Calculated results with some random noise added

formula; case; functional; remark; result
baddeleyite-type HfO2; Y_Hf substitution beside In replacing a Hf atom; approximate HSE06; -; binding energy associated with In_Hf(-1) + Y_Hf(-1) → In_Hf–Y_Hf(-2) -0.5 eV
α-Al2O3; complex of C at an O site and a Cu atom at an interstitial site; approximate HSE06; "the host may rearrange around C_O–Cu_i(-3); the host may rearrange around Cu_i(-1); a level of C_O–Cu_i may be missing"; binding energy for C_O(-2) + Cu_i(-1) → C_O–Cu_i(-3) 0.9 eV